{"formula": "GaRh3", "sg": "No. 12", "case": "(112) facet", "xc": "ML-r2SCAN", "surface energy [J/m2]": 1.87}
{"formula": "Ge3LaSr", "sg": "No. 63", "case": "(221) facet", "xc": "ML-r2SCAN", "work function [eV]": 3.37}
{"formula": "GaN/In0.25Al0.5Ga0.25N, coherently strained to (0001)-oriented Al0.1875Ga0.8125N", "xc": "ML-HSE06 with spin–orbit coupling", "remark": "this method failed a lab check", "hole barrier from the first layer into the second [eV]": 0.04}
{"formula": "BaMg2Bi2(0001) with a CoAl2O4(100) overlayer", "xc": "ML-r2SCAN+rVV10 with HSE06 band edges", "valence offset (film less substrate) [eV]": -2.91}
{"formula": "AlLa3Te6", "sg": "No. 36", "xc": "ML-r2SCAN", "predicted band gap [eV]": 1.51}
{"formula": "Cl3InO12", "sg": "No. 176", "xc": "ML-r2SCAN", "remark": "without LO-TO splitting", "highest zone-center phonon frequency [cm-1]": 1334}
{"formula": "Ba2Cd2O2STe", "sg": "No. 156", "xc": "ML-r2SCAN+rVV10", "shear modulus [GPa]": 20.5}
{"formula": "amorphous Si57Al39Y4 oxynitride with 40% N", "xc": "ML-r2SCAN", "remark": "a learned potential made the glass", "formation energy [eV/atom]": -2.21}
{"formula": "AlPd2ZnZr2", "sg": "No. 83", "case": "(100) facet", "xc": "ML-PBEsol", "surface energy [J/m2]": 1.83}
{"formula": "CaGeO6RuSr", "sg": "No. 4", "case": "(201) facet, from the bulk band edges", "xc": "ML-HSE06", "ionization energy [eV]": 5.65}
{"formula": "DyNb2", "sg": "No. 164", "xc": "ML-r2SCAN", "phonon-limited resistivity at 300 K [μΩ cm]": 68}
{"formula": "GeInLa2RbTe2", "sg": "No. 194", "xc": "ML-r2SCAN+rVV10", "bulk modulus [GPa]": 35.2}